Task: estimate the ML-r2SCAN result for monoclinic PdGa₂S₄ (P2/c).
Answer: ion-clamped dielectric constant (r²SCAN) 6.77

Q: What does ML-r2SCAN+rVV10 give for amorphous Ge22In20Sb44Te14 (remark: a learned potential made the glass)?
A: The density is 6.05 g cm⁻³.

Q: What does ML-r2SCAN+rVV10 with HSE06 band edges give for the Pt₃Sn(111)–single-layer bismuth oxybromide interface (remark: this method failed a lab check)?
A: The n-type Schottky barrier is 0.09 eV.

Q: What does ML-r2SCAN+rVV10 give for the (0001) face of trigonal WOsSe₄ (P-3m1) (from the bulk band edges)?
A: The ionization potential is 5.00 eV.

Task: estimate the ML-r2SCAN with HSE06 band edges result for C on O's site in K2ZrSi3O9 (P63/m) (remark: further charges may be stable).
Answer: acceptor level (-/0) above E_v 3.71 eV

Task: estimate the ML-r2SCAN result for rhombohedral Zr₂MnPdGe₂ (R3m).
Answer: plasma frequency 1.77 eV

Task: estimate the ML-r2SCAN result for hexagonal Y₃NiAl₅ (P-62m).
Answer: plasma frequency 2.92 eV

Q: What does ML-r2SCAN+rVV10 give for amorphous Hf₀.₆₇Si₀.₂₇Ti₀.₀₆O₂ (remark: a learned potential made the glass)?
A: The formation energy per atom (E_form) is -3.47 eV atom⁻¹.